ML estimates (not calculations):

Crystal, Space group, Case, Functional, Remark, Result
CaPF7, P-1, -, ML-DFT (r2SCAN), -, optical dielectric constant 1.98
SnP3, R-3m, -, ML-DFT (r2SCAN), -, predicted E_gap 0.00 eV
Pt7Al16Mg17Ba, I-42m, -, ML-DFT (r2SCAN), -, E_f -0.52 eV atom⁻¹
NpRa2Rb3O6, C2/m, -, ML-DFT (r2SCAN), -, mh* 18.9 m₀
ZnTaO3Cl, P-1, O vacancy, ML-hybrid DFT (HSE06), further charges may be stable, transition level ε(0/−1) measured from the VBM 4.76 eV
YAs15O24, Pm, -, ML-DFT (r2SCAN), -, electronic contribution to the dielectric constant from r2SCAN 3.75
TiS2/single-layer MoSSe (S side down), -, -, ML-r2SCAN+rVV10, -, rigid work of separation 0.29 J m-2
BeHgSe2, P-4m2, (112) slab, ML-DFT (r2SCAN), -, r²SCAN adsorption energy of H 1.00 eV
BiAgSF2, Cmcm, -, ML-r2SCAN+rVV10, -, compression modulus 70 GPa
"amorphous Ge–Te–Se (18 at.% Ge, 67 at.% Te and 15 at.% Se)", -, -, an ML model of a learned potential, -, density ρ 5.18 g/cm^3
CoLa4Ge, P4/mcc, -, ML-DFT (r2SCAN), -, E_f -0.31 eV atom⁻¹
Pd2IrIn4, C2/c, -, ML-DFT (r2SCAN), -, electron-phonon resistivity at 300 K 21.4 μΩ·cm
HoVB4, Pbam, -, ML-DFT (r2SCAN), 4f levels left out, predicted E_gap 0.00 eV
"Al0.1875Ga0.8125As0.3125P0.6875/InGaAs (12.5% In) heterojunction, coherently strained to (001)-oriented GaAs", -, -, ML-HSE06 + spin-orbit coupling, this method failed a lab check, VBO (Al0.1875Ga0.8125As0.3125P0.6875 relative to In0.125Ga0.875As) -0.35 eV
amorphous Fe35Ni23P27Al15, -, -, ML-DFT (r2SCAN), a learned potential made the glass; the modulus is about 15% above a fully relaxed glass's, tensile modulus 141 GPa
AcThCu2F11, I222, "(011) surface, from the bulk band edges", ML-hybrid DFT (HSE06), -, VBM depth below vacuum 9.44 eV